Wherever a method is named below, the value is a machine-learned estimate of what it would give, not a calculation or measurement. Some random noise has been added.

Surrogate HSE06 | a single Se atom replacing O with Ta at an interstitial site as its nearest neighbour in rutile SnO2 | defect-pair binding energy (all species neutral, positive for attraction) | -0.3 eV
The surrogate r2SCAN result for the interface segregation energy (referenced to the dopant inside the semiconductor, negative if the best interface site attracts it) of the Fe interstitial at the interface that Ge(111) forms with Ru2Si (remark: an idealized interface) is about -2.5 eV.
The table lists the surrogate r2SCAN relaxed separation work (lower of the values for leaving the impurity on the film or on the substrate) for Au(111)/LaGaO3(010) (orthorhombic perovskite structure) with S at a dose of 1.2e15 cm^-2 between film and substrate (remark: not checked against measurements) as 0.16 J/m2.
Result for the N-on-Si substitution at the junction of HfGa3 and Si(110) (remark: an idealized interface), surrogate r2SCAN level, interfacial segregation energy: -2.6 eV.
What does surrogate HSE06 give for the neutral-pair binding energy (positive when the pair is more stable than its separate neutral parts) of the Zr_i defect paired with an interstitial vanadium atom at nearest-neighbour distance in Ge (Fd-3m)? 1.6 eV.
For reference, the surrogate r2SCAN work of adhesion (energy per area to part the interface into relaxed surfaces, leaving the impurity where the energy is lower) for a film of Rh(111) on rutile-type MgF2(101) with an amount of P equivalent to 1/3 ML at the interface (remark: not checked against measurements) is 0.0 J/m².
Surrogate HSE06 predicts the binding energy (drop in energy from two distant neutral defects to one neutral pair) for SiGe, ordered as zinc blende (the real alloy is random) with substitutional Ba on the Ge site sitting right next to Co at an interstitial site to be 2.5 eV.
Our surrogate HSE06 estimate of the complex binding energy (sum of the two neutral formation energies minus that of the neutral pair) for a substitutional Y atom in the first coordination shell of Sb on a host lattice site in Ge is 1.6 eV.
Within the surrogate HSE06 approximation, the binding energy (separated minus paired, all defects neutral) for the V_O defect as a nearest neighbour of a vacancy on the O sublattice in Sc2O3 (Ia-3) takes the value about -0.93 eV.
If surrogate HSE06 is used for Br substituting for O in the first coordination shell of one vanadium atom in place of a host Si atom in α-quartz SiO2, the resulting complex binding energy (sum of the two neutral formation energies minus that of the neutral pair) is about 1.2 eV.
For one Zr atom in an interstitial position at the plane of contact between VGe2 and Si(001) (remark: an idealized interface), we find the surrogate r2SCAN interfacial segregation energy to be about -2.6 eV.
Surrogate r2SCAN bulk-to-interface segregation energy for the S interstitial where ZrSi2 meets Si(110) (remark: an idealized interface): about -2.39 eV.
The segregation energy (minimum dopant energy over interface sites minus its energy within the semiconductor) for the F interstitial located at the Ge(110)/Ni2Ge boundary (remark: an idealized interface), according to surrogate r2SCAN, is -0.9 eV.
With exchange and correlation described by surrogate HSE06, the association energy (energy released on pairing, with all species neutral) for a complex of an interstitial Pt atom and substitutional C on the Si site at nearest-neighbour separation in zircon, ZrSiO4 is 2.45 eV.
For the neutral-pair binding energy (positive when the pair is more stable than its separate neutral parts) for the nearest-neighbour pair of the Re_Sc substitutional defect and the Ca_Sc substitutional defect in bixbyite Sc2O3, the surrogate HSE06 value is 1.5 eV.
With exchange and correlation described by surrogate HSE06, the pair dissociation energy (energy needed to split the neutral pair into isolated neutral defects) for a defect pair in bixbyite Y2O3 with a single Co atom replacing Y next to S substituting for O is 1.3 eV.
